crystal & symmetry & method & strongest infrared line [cm-1] \\
\hline
ZnGa2SnP4 & I-4 & ML-DFT (r2SCAN) & 340 \\
TiCo2(PO4)2 & P-1 & ML-r2SCAN+U and HSE06 & 989 \\
Sr3Ti2B6O16 & P-1 & ML-DFT (r2SCAN) & 1229 \\
Ca2SbInO6 & P21/c & ML-r2SCAN+U and HSE06 & 472 \\
AgAlGeSe4 & I-4 & ML-DFT (r2SCAN) & 342 \\
Sr6CaBi4SeO16 & P-1 & ML-DFT (r2SCAN) & 324 \\
zinc sulphate & P222_1 & ML-r2SCAN+U and HSE06 & 1124 \\
CuCd2(PO4)2 & P-1 & ML-r2SCAN+U and HSE06 & 1029 \\